# Properties predicted by machine learning for known or invented materials

NaYMnO4 (space group Pbcm, #57) | ML-DFT (r2SCAN) | modulus of rigidity: 75 GPa
YZn11Ga (space group C2/m) | ML-DFT (r2SCAN) | modulus of rigidity: 57 GPa
SrSi (space group Cmcm, #63) | ML-DFT (r2SCAN) | resistivity ρ at 300 K: 41.1 μΩ·cm
LaCuSnS3(101) surface (space group Pnma, #62) | ML-r2SCAN+rVV10 | E_vac − E_VBM: 4.74 eV
In0.1875Ga0.8125As0.625Sb0.375/In0.125Ga0.875Sb on InP(001) | ML-HSE06+SOC (remark: this method failed a lab check) | conduction-band edge of In0.125Ga0.875Sb above that of In0.1875Ga0.8125As0.625Sb0.375: 0.48 eV
Sc8CoNi3Pd4 (space group C2/m) | ML-DFT (r2SCAN) | predicted bandgap: 0.00 eV
Sn3Mg (space group Fm-3m, #225) | ML-DFT (r2SCAN) | resistivity ρ at 300 K: 16.0 μΩ·cm
Y2In2Se5 (space group P3m1, #156) | ML-hybrid DFT (HSE06) | high-frequency dielectric constant ε∞: 6.87
Nb (space group Im-3m), dilute P solute | ML-DFT (r2SCAN) | heat of solution with respect to the pure elemental solute: -1.41 eV
GeS2 (space group I-42d, #122), F-for-S substitution (F_S), in the growth regime where the defect forms most readily | ML-r2SCAN with HSE06 band edges (remark: further charges may be stable) | defect formation energy E^f for a mid-gap Fermi level: 1.18 eV
Cs(111) [Im-3m] on CdS(110) [F-43m], fit 3 | ML-r2SCAN+rVV10 with HSE06 band edges (remark: this method failed a lab check) | ΦBn: -0.21 eV
Ba0.5Sr0.5HfO3/La0.5Bi0.5In0.5Y0.5O3 heterojunction, pseudomorphic on SrTiO3(001) | an ML model of a dielectric-dependent hybrid+SOC (remark: this method failed a lab check) | valence-band edge of Ba0.5Sr0.5HfO3 above that of La0.5Bi0.5In0.5Y0.5O3: -1.26 eV
P63mc CdS(10-10) on R-3m Bi2Te3(0001) | ML-r2SCAN+rVV10 with HSE06 band edges | valence-band edge of CdS above that of Bi2Te3: -0.67 eV
Cs3MnO3Te (space group R3c, #161) | ML-hybrid DFT (HSE06) | predicted bandgap: 2.86 eV
NbV2Zn5 (space group Pnma, #62) | ML-DFT (r2SCAN) | bare plasma frequency ωpl: 2.11 eV
Sr3Nb2ZnO9 (space group P63/m) | ML-DFT (r2SCAN) (remark: without LO-TO splitting) | highest optical phonon frequency at Γ: 846 cm-1
Na8W2Se8SO (space group P-1), W vacancy, in the growth that favours it most | ML-r2SCAN+rVV10 with HSE06 band edges (remark: further charges may be stable) | defect formation energy E^f for a mid-gap Fermi level: 2.62 eV
MgCaBi6 (space group P4/mmm, #123) | ML-r2SCAN+rVV10 | formation energy: -0.19 eV per atom
Lu2SnTe(110) surface (space group I4_1/amd, #141) | ML-r2SCAN+rVV10 | work function: 3.93 eV
Rb4BeBi2(0001) surface (space group R-3m, #166) | ML-r2SCAN+rVV10 | γ_surf: 0.18 J m-2
β-(In0.125Ga0.875)2O3/β-(Al0.375Ga0.625)2O3 heterojunction, pseudomorphic on β-Al0.25In0.5Ga1.25O3(010) | an ML model of a dielectric-dependent hybrid+SOC (remark: this method failed a lab check) | valence-band edge of β-In0.25Ga1.75O3 above that of β-Al0.75Ga1.25O3: -0.08 eV
BeSiSbAs (space group P-4m2, #115) | ML-DFT (r2SCAN) | hole eff. mass: 0.266 m_0
HgGa4As4Se (space group R3m, #160), La-for-Hg substitution (La_Hg) | ML-hybrid DFT (HSE06) (remark: further charges may be stable) | (+1/0) thermodynamic transition level above the valence band edge: 0.96 eV
In2Te2Se (space group Imm2), (130) surface | ML-r2SCAN+rVV10 | E_vac − E_VBM: 5.85 eV